Surrogate-model predictions

β-MoTe2(001) grown on face-centered cubic Au(100) by ML-r²SCAN+rVV10 => work of separation (WoS) 0.97 J/m²
Cd(0001) on top of Cu2O(111) by ML-r²SCAN+rVV10 (remark: this method failed a lab check: a work of adhesion's change between two substrates) => interfacial cleavage energy 1.23 J/m²